Predictions of a model fitted to DFT (not simulated directly).

[ML-r²SCAN+rVV10] trigonal Li₂ZrF₆(101̄1) covered by hexagonal Ti₂AlC(0001): interface dipole (ID) = 1.06 eV
[ML-r²SCAN+rVV10] cubic Si(100) covered by tetragonal Pd₄Se(100): interface dipole (ID) = 0.11 eV
[ML-r²SCAN+rVV10] trigonal Sm₂O₂S(011̄1) covered by cubic TaN(100): interface dipole (ID) = 0.33 eV
[ML-r²SCAN+rVV10] R-3c Fe2O3(0001) on P-4m2 Ga2AsP(100) [zincblende (110)]: interface dipole (ID) = -0.92 eV
[ML-r²SCAN+rVV10] orthorhombic BaAu₂P₄(001) covered by cubic Al(111): interface dipole (ID) = -0.68 eV
[ML-r²SCAN+rVV10] cubic CsPbF₃(100) covered by hexagonal WC(101̄0): interface dipole (ID) = 0.75 eV
[ML-r²SCAN+rVV10] hexagonal CdS(0001)A covered by cubic Na₂Se(111): interface dipole (ID) = -1.56 eV
[ML-r²SCAN+rVV10] tetragonal CuInSe₂(110) covered by W(110) (Pm3̄n): interface dipole (ID) = -0.17 eV
[ML-r²SCAN+rVV10] orthorhombic BaGeO₃(001) covered by tetragonal K₂PtCl₄(001): interface dipole (ID) = -1.08 eV
[ML-r²SCAN+rVV10] cubic MgO(100) covered by cubic Cs₂PtCl₆(110), coincidence cell 2: interface dipole (ID) = 0.21 eV
[ML-r²SCAN+rVV10] monoclinic AlNbO₄(001) covered by cubic LiI(100), coincidence cell 2: interface dipole (ID) = 0.48 eV
[ML-r²SCAN+rVV10] tetragonal Ag₂ZnSnS₄(001) covered by rhombohedral CdCN₂(011̄2): interface dipole (ID) = -0.22 eV
[ML-r²SCAN+rVV10] orthorhombic TiP₂S₆(100) covered by cubic LaSn₃(100): interface dipole (ID) = -1.79 eV
[ML-r²SCAN+rVV10] tetragonal WO₃(001) covered by InSe(0001) (P6₃/mmc): interface dipole (ID) = -1.10 eV
[ML-r²SCAN+rVV10] orthorhombic AlGaN₂(100) [wurtzite (11-20)] covered by tetragonal Hf₅Te₄(100): interface dipole (ID) = -0.63 eV
[ML-r²SCAN+rVV10] hexagonal InN(112̄0) covered by orthorhombic Na₂PtO₂(001): interface dipole (ID) = -2.67 eV
[ML-r²SCAN+rVV10] cubic GaP(110) covered by tetragonal BaTiO₃(110): interface dipole (ID) = -1.89 eV
[ML-r²SCAN+rVV10] C2/c SrSiO3(10-1) on I4/m XeIF7(001): interface dipole (ID) = 0.25 eV
[ML-r²SCAN+rVV10] tetragonal CaO₂(001) covered by cubic Al(100): interface dipole (ID) = -0.12 eV
[ML-r²SCAN+rVV10] cubic ZrO₂(110) covered by orthorhombic KAuO₂(011): interface dipole (ID) = -0.66 eV
[ML-r²SCAN+rVV10] tetragonal CoF₂(110) covered by monoclinic Ta₂O₅(100): interface dipole (ID) = -0.05 eV
[ML-r²SCAN+rVV10] Cmcm VB(001) on P63mc BeO(0001)B, fit 3: interface dipole (ID) = 0.52 eV
[ML-r²SCAN+rVV10] rhombohedral KErTe₂(101̄1) covered by cubic ZrO₂(111), coincidence cell 2: interface dipole (ID) = 0.07 eV
[ML-r²SCAN+rVV10] P63/mmc Ru(0001) on C2/c Ta2O5(100): interface dipole (ID) = -0.02 eV
[ML-r²SCAN+rVV10] orthorhombic MoO₃(100) covered by orthorhombic YSi(010): interface dipole (ID) = -3.98 eV
[ML-r²SCAN+rVV10] P-6m2 NbN(10-11) on Pnma YCuS2(100): interface dipole (ID) = -0.67 eV
[ML-r²SCAN+rVV10] orthorhombic PbZrO₃(001) covered by tetragonal In(101): interface dipole (ID) = 1.04 eV
[ML-r²SCAN+rVV10] P21/c BaO2H2(10-1) on Fm-3m Li2Se(110): interface dipole (ID) = -1.60 eV
[ML-r²SCAN+rVV10] cubic Si(111) covered by trigonal Pr₂O₃(0001): interface dipole (ID) = -1.88 eV
[ML-r²SCAN+rVV10] cubic ZrO₂(111) covered by orthorhombic NdScO₃(001): interface dipole (ID) = -1.03 eV
[ML-r²SCAN+rVV10] P-6m2 WN(10-12) on P63/mmc WS2(0001): interface dipole (ID) = -0.12 eV
[ML-r²SCAN+rVV10] trigonal SiO₂(011̄1) covered by cubic Li₃Sb(110): interface dipole (ID) = -0.98 eV